ML estimates.

## IrGa on BAs(001)
ML-DFT (r2SCAN) results
interface energy: 0.70 J/m²

## Pb0.5Sr0.5TiO3/LaY0.5Al0.5O3 heterojunction on SrTiO3(001)
an ML model of a dielectric-dependent hybrid + SOC results
remark: this method failed a lab check
electron barrier from the first layer into the second: 3.07 eV

## InAl7O12 (space group P-1), La on In's site
an ML model of the study of a defect (r2SCAN, against HSE06's band edges, with one trapped carrier's self-interaction removed) results
remark: further charges may be stable
defect's formation energy in mid-gap, under the growth that favours it: 2.38 eV

## Ta0.6Si0.23Al0.17 metallic glass
ML-DFT (r2SCAN) results
remark: a learned potential made the glass; the modulus is about 15% above a fully relaxed glass's
Young's modulus: 188 GPa

## YGe on BP(001)
ML-DFT (r2SCAN) results
interface energy: 0.50 J/m²

## Pnma CaZrO3(001) on R-3m MgAl2Se4(0001)
ML-r2SCAN+rVV10 results
remark: this method failed a lab check
work of separation: 0.32 J/m²

## Al impurity in Mo at T = 600 K
ML-DFT (r2SCAN) results
free energy of segregation to grain boundaries: -0.24 eV

## strontium platinum phosphide (Sr2Pt6P5) (space group I4/mmm, #139)
ML-DFT (r2SCAN) results
predicted band gap: 0.00 eV

## MgNiZrO4 (space group P4/nmm), (001) surface
an ML model of the study of adsorption in HSE06 (starting from r2SCAN's structures) results
adsorption energy of CO by HSE06: -0.25 eV

## cesium silver niobium sulfide (Cs2AgNbS4) (space group Fddd, #70)
ML-hybrid DFT (HSE06) results
electronic permittivity: 3.78

## titanium carbide (Ti10C9) (space group C2/c, #15)
ML-DFT (r2SCAN) results
energy of formation: -0.97 eV per atom

## BeCdTe2 (space group P-4m2), Cd and Be on each other's sites, charge: 0
ML-r2SCAN+rVV10 results
energy to exchange two nearby atoms: -0.11 eV